Surrogate-model predictions

wurtzite beryllia, diffusion of interstitial vanadium, charge state +1 / surrogate r2SCAN / migration barrier: 1.85 eV
Si2N2O, F atom at an interstitial site carrying total charge +1, orthorhombic / ML-estimated r2SCAN / migration barrier: 1.26 eV
SnO, Ta in interstitial configuration in charge state +3, tetragonal / ML-estimated HSE06 / hopping barrier for long-range diffusion: 1.08 eV
CaF2 [Fm-3m], migration of interstitial Be, fluorite-type, charge +2 / ML-HSE06 / long-range migration barrier: 0.96 eV
MoS2, H in interstitial configuration carrying total charge +1, bulk 2H / estimated r2SCAN / kinetic barrier to long-range diffusion: 0.55 eV
wurtzite ZnO, +4 state of interstitial Mo / ML-r2SCAN / migration barrier: 1.36 eV
diamond, C-site Ti with an adjacent C vacancy in charge state -2 / ML-HSE06 / migration barrier: 7.99 eV
In2O3, W interstitial, q = +4, bixbyite / estimated r2SCAN / energy barrier for diffusion (excluding formation): 1.69 eV